Estimates for ideal, clean interfaces

With ML-predicted r2SCAN+rVV10, we obtain for Ca (111) in contact with Al2O3 (100) (β-gallia type) (remark: this method failed a lab check: a work of adhesion's change between two substrates) an interfacial work of separation of 0.45 J m-2.

With ML-predicted r2SCAN+rVV10, we obtain for P4/nmm TaMoN(001) on P-3m1 Ni2In3(01-11) an interfacial work of separation of 1.65 J m-2.